Zn$_{3}$In$_{2}$Co$_{2}$MoPd$_{3}$ [No. 38] was studied in ML-DFT (r2SCAN), where its B$_{0}$ equals 140 GPa.

Y$_{4}$LuN$_{5}$ [No. 166] was studied in ML-DFT (r2SCAN), where its B$_{0}$ equals 173 GPa.

Within ML-DFT (r2SCAN), Ba$_{2}$AgAl$_{3}$ [No. 8] is found to have a B$_{0}$ of 35.6 GPa.

Within ML-DFT (r2SCAN), BaMg$_{5}$Rh$_{2}$ [No. 71] is found to have a B$_{0}$ of 46.1 GPa.

Within ML-r2SCAN+U+rVV10, GdSiCl [No. 164] is found to have a B$_{0}$ of 35.8 GPa.

AuGa$_{3}$Te [No. 166] was studied in ML-r2SCAN+D4, where its B$_{0}$ equals 44.8 GPa.

Within ML-r2SCAN+rVV10, CsSmTe2 [R-3m] is found to have a B$_{0}$ of 30.4 GPa.

Within ML-DFT (r2SCAN), GeAlGa$_{2}$ [No. 123] is found to have a B$_{0}$ of 69 GPa.